crystal; symmetry; case; functional; remark; result
Nb4Co3Mg; P2/m; -; ML-r2SCAN; -; calculated density 7.70 g/cm³
Ba2Ga2Mg; No. 127; -; ML-r2SCAN; -; absorptive part of the interband relative permittivity at 1.5 eV 16.6
BiMg2Na3P2Rb2; No. 2; -; ML-r²SCAN + spin-orbit coupling; -; spin-splitting coefficient α for conduction electrons 0.0000 eV Å
Ag2SbTe2; P-1; -; ML-r²SCAN+rVV10; -; unscreened intraband plasma energy 1.54 eV
AlLiSe2; No. 122; Si incorporated on the Al sublattice (SiAl), defect formation energy minimized over growth conditions; ML-r²SCAN with HSE06 band edges; further charges may be stable; defect formation energy at the valence band maximum (q = 0) 1.40 eV
SrO(100) [Fm-3m]/BaCu2O2(001) [I41/amd] heterointerface; -; -; ML-r²SCAN+rVV10 with HSE06 band edges; -; CBM of SrO relative to BaCu2O2 1.07 eV
Ir(001) on YSi(010) (CrB structure); -; -; ML-r²SCAN+rVV10; -; equilibrium interfacial distance d_0 2.00 Å
Te3SrO6; R-3; -; ML-HSE06; -; optical refractive index 1.99
Sr2Ca4Y3Np3O18; R3; -; ML-r2SCAN; -; energy of the next same-spin conduction band above the lowest conduction band 0.02 eV
Bi2P6Rb15Y; No. 8; C incorporated on the P sublattice (CP), defect formation energy minimized over growth conditions; ML-r²SCAN+rVV10 with HSE06 band edges; further charges may be stable; defect formation energy at the valence band maximum (q = 0) 3.34 eV
GaGeLi3O5; No. 33; T = 300 K; ML-r2SCAN; -; ω at 50% κ_ph accumulation 65.1 1/cm
BGeTa3; No. 63; -; ML-r2SCAN; -; lattice vibrational free energy at 200 K 28.9 meV per atom
C16Li6O8Zn2; C2/c; -; ML-r²SCAN + spin-orbit coupling; -; spin-splitting coefficient α for conduction electrons 0.0000 eV Å
AgAlMoNi; No. 166; -; ML-r2SCAN; -; largest local spin moment inside an integration sphere 0.43 μB
Co2Ir2Pt4Rh3Ta; No. 107; -; ML-r2SCAN; -; reflectance at a wavelength of 450 nm 66.0 %
Ga4K2Pt3Se6; No. 115; T = 300 K; ML-r2SCAN; -; κ_lat (grain size 100 nm) 0.93 W m-1 K-1
BiHgO4Y; No. 12; -; ML-r2SCAN; -; electron-polaron mass m_pol 1.15 m0
Cr3Mn6Ru2Sb21Sc9; No. 6; -; ML-r2SCAN; -; magnetic moment 0.002 μB per atom
Cs4Zn3F10; P-1; -; ML-r²SCAN+U; -; elastic stiffness constant C11 52 GPa
As2SSr4; No. 63; T = 300 K; ML-r2SCAN; -; lattice contribution to the thermal conductivity 1.19 W m-1 K-1
Ca3In2O6; Pbam; -; ML-r²SCAN shifted to the HSE06 gap; -; c-axis refractive index at 589 nm 1.96
ScTiP; P4/nmm; -; ML-r2SCAN; -; lightness in the CIE L*a*b* color space 72.6
BaCaRu4Si4Y; No. 65; -; ML-r2SCAN; -; Fermi-level density of states 0.421 per eV per atom
Ag2GdO2Te2U; No. 164; -; ML-r2SCAN; -; energy of formation including the spin-orbit interaction -1.82 eV atom⁻¹